## lithium scandium plutonium selenide (Li4Sc3PuSe8) [R-3m]
ML-r2SCAN+rVV10 results
shear modulus G: 32 GPa

## CrAuVTe4 [Cm], (20-1) surface
ML-r2SCAN results
surface energy: 0.2 J/m2